## Sr2CaAlS4F (Ima2), (121) surface
ML-r2SCAN results
specific surface energy: 0.63 J/m2